Neural-network predictions for real and hypothetical materials (not calculations):

ML-r²SCAN run on TiGeB3Os [P6/mmm] finished: resistivity ρ at 300 K = 36 micro-ohm cm
ML-r²SCAN run on Nd3MoO7 [P2_12_12_1], neutral O monovacancy (V_O), oxygen-rich environment finished: defect formation energy = 4.5 eV
ML-RPBE run on Rh(0001) slab [P6_3/mmc] finished: DFT (RPBE) adsorption energy for Cl* = -0.8 eV
ML-r2SCAN+rVV10 run on C6H12Ag6O8S4Ba [C2/c] finished: compression modulus = 33 GPa